Read every value below as a machine-learned estimate of what the stated method would give, not as a calculation or measurement. Some random noise has been added.

Turning to the selenium-on-Si substitution at the plane of contact between Ca and Si (110) (remark: an idealized interface), the surrogate r2SCAN dopant segregation energy amounts to about -2.30 eV.
With the surrogate r2SCAN functional, the dopant segregation energy for an interface between Ti and Si (110) containing the Sn_Si substitutional defect (remark: an idealized interface) works out to -0.3 eV.
The bulk-to-interface transfer energy (dopant energy at the best interface site minus that in the semiconductor) obtained with surrogate r2SCAN for an extra niobium atom between lattice sites in the interfacial region of VGe2/SiGe (001) (remark: an idealized interface) is about -2.2 eV.
For palladium at an interstitial site where a-PrYO3 meets Ge (001) (remark: an idealized interface; a learned potential made the glass), the interface segregation energy (referenced to the dopant inside the semiconductor, negative if the best interface site attracts it) at the surrogate r2SCAN level of theory is -0.7 eV.
Note that the surrogate r2SCAN minimum segregation energy (interface minus semiconductor interior, at the most favourable site) for the Hf2Si/SiGe (001) heterointerface hosting beryllium on the Si sublattice (remark: an idealized interface) is -1.51 eV.
In surrogate r2SCAN, the segregation energy (minimum dopant energy over interface sites minus its energy within the semiconductor) associated with a substitutional nitrogen atom where BaSi meets Si (001) (remark: an idealized interface) is -2.4 eV.
As for CuAl2 on Si (001) with indium at a site normally held by Si at the interface (remark: an idealized interface), the bulk-to-interface segregation energy with surrogate r2SCAN comes out at -1.4 eV.
Method: surrogate r2SCAN; property: dopant segregation energy (positive if the dopant prefers the semiconductor interior to every interface site); structure: the tungsten interstitial at the interface of Ge (001) with an overlayer of W (remark: an idealized interface); value: about -3.3 eV.
For substitutional phosphorus on the Si site at the interface that Si (111) forms with Cr (remark: an idealized interface), the segregation energy (best interface site versus semiconductor bulk, negative values favour pile-up) expected from surrogate r2SCAN is about -1.3 eV.
For tellurium occupying one Si site at the plane of contact between a-Sn0.6Zn0.4O1.6 and Si (001) (remark: an idealized interface; a learned potential made the glass), we find the surrogate r2SCAN segregation energy (energy change on moving the dopant from inside the semiconductor to its most stable interface site) to be -2.2 eV.
Applied to VSi2 on Ge (001) with gold at an interstitial site at the interface (remark: an idealized interface), surrogate r2SCAN gives the best-site segregation energy (interface minus semiconductor interior) as about -3.01 eV.
Within the surrogate r2SCAN approximation, the best-site segregation energy for boron substituting for Si sitting between the RhGe film and the Si (001) surface (remark: an idealized interface) takes the value -0.7 eV.
In the surrogate r2SCAN description of an interface between BaGe (relaxed from COD 2311050) and Si (111) containing the N_Si substitutional defect (remark: an idealized interface), the segregation energy (final minus initial energy as the dopant leaves the semiconductor interior for the best interface site) is -2.78 eV.
Estimated solute segregation energy (energy with the dopant at its preferred interface site less that with it in the semiconductor) for the Na_i defect placed at the Nb3Ge-on-Si (111) interface (remark: an idealized interface) (surrogate r2SCAN): about -1.94 eV.
